# Learned estimates of DFT results (not simulated directly)

When Ti4ON [I4_1md] is calculated with ML-GGA-PBEsol, the room-temperature resistivity is 29.3 uOhm cm.
When Pt2Te3 on F-terminated diamond(001) is calculated with ML-r2SCAN with HSE06 band edges (remark: this method failed a lab check), the Schottky barrier Φn is 1.50 eV.
When Ba5Er8Zn4O21 [P1] is calculated with ML-HSE06 hybrid DFT, the high-frequency dielectric constant is 3.82.
When MgAl2O4(110)/PdS(110) is calculated with ML-r2SCAN+rVV10 with HSE06 band edges, the valence-band offset (film minus the substrate) is -2.04 eV.
We ran ML-r2SCAN+U+rVV10 on AcTc2VF8 [P-1] and found that its average electron effective mass is 4.2 m₀.
When migration of the selenium vacancy in bismuth selenide [C2/m] (ion charge: -2, path: the easiest) is calculated with ML-HSE06 on a learned potential's paths, the migration energy barrier is 0.99 eV.
When PbHfO3/Ba0.5Ca0.5TiO3 on KTa0.75Nb0.25O3(001) is calculated with an ML model of a dielectric-dependent hybrid + spin-orbit coupling (remark: this method failed a lab check), the valence-band offset (first layer minus the second layer) is 0.56 eV.
When Ir2Se3 [R-3c] is calculated with ML-r2SCAN meta-GGA, the static relative permittivity is 20.9.
When BaMgZnS3 [Pmn2_1] is calculated with ML-r2SCAN meta-GGA, the hole effective mass is 1.23 m₀.
When the neutral V_{Pd} defect in W2PdZr3 [Pmmm] (Pd-rich limit) is calculated with ML-r2SCAN meta-GGA, the ΔEf is 2.64 eV.
We ran ML-r2SCAN+rVV10 on amorphous Hf0.51B0.4Li0.09Ox (remark: a learned potential made the glass) and found that its Young's modulus is 106 GPa.
We ran an ML model of a dielectric-dependent hybrid + spin-orbit coupling on the junction between β-(AlxGa1−x)2O3 (x = 0.625) and β-Al0.5In0.25Ga1.25O3 on β-AlIn0.25Ga0.75O3(001) (remark: this method failed a lab check) and found that its valence-band offset (first layer minus the second layer) is -0.27 eV.
When TiPtSn(110)/TiO2(112) [I4_1/amd] is calculated with ML-r2SCAN+rVV10 with HSE06 band edges, the valence-band offset (film minus the substrate) is 2.98 eV.
We ran ML-r2SCAN meta-GGA on NaAg4Te4 [P-3m1] and found that its room-temperature resistivity is 66 uOhm cm.
When GaAs0.375Sb0.625/Hg0.5Zn0.5Se on GaAs(001) is calculated with ML-HSE06 + spin-orbit coupling (remark: this method failed a lab check), the conduction-band offset (second layer minus the first layer) is -0.94 eV.
When Pt2SiO6 [P4_2/mnm] is calculated with ML-r2SCAN, quasi-harmonic to first order, the r²SCAN orientation-averaged coefficient of linear thermal expansion at room temperature is 3.7 ppm/°C.